# Machine-learning estimates for possibly hypothetical materials (not first-principles results)

Calculations on amorphous In0.37La0.36Zr0.27O1.635 with ML-r2SCAN+rVV10 (remark: a learned potential made the glass) yield a ρ of 6.20 g/cc.
With ML-r2SCAN+rVV10, we obtain for amorphous Sn0.53Bi0.39Nb0.08O1.845 (remark: a learned potential made the glass) a Young's modulus of elasticity of 82 GPa.